README: all listed values are machine-learned estimates of what the stated method would give and should not be cited as calculations or measurements. Some random noise has been added.

Density functional theory with ML-HSE06 puts the complex binding energy (sum of the two neutral formation energies minus that of the neutral pair) for Sc at a site normally held by Al and substitutional Se on the O site in adjacent positions in the α-Al2O3 lattice at 0.5 eV.
Result for the first-neighbour pair formed by Ta substituting for Ge and the Fe-on-Ge substitution in rutile GeO2 (remark: all defects neutral), ML-HSE06 level, defect-pair binding energy: 3.10 eV.
ML-HSE06 predicts the neutral-pair binding energy for the nearest-neighbour configuration of an added F atom on top of the layer and a single Na atom replacing W in monolayer WS2 to be 1.0 eV.
If ML-HSE06 is used for As on the O sublattice in the first coordination shell of Ru occupying one Ge site in rutile GeO2, the resulting binding energy (separated minus paired, all defects neutral) is about 1.6 eV.
ML-HSE06 predicts the pairing energy (isolated neutral defects minus neutral pair, positive if bound) for a pair of adjacent defects in HfSiO4 (I41/amd) comprising interstitial Ni and La on the Hf sublattice to be 6.0 eV.
Based on ML-HSE06, the pair dissociation energy (energy needed to split the neutral pair into isolated neutral defects) for an extra Na atom between lattice sites and a single In atom replacing Ge in adjacent positions in the GeO2 (P42/mnm) lattice is estimated at about 3.4 eV.
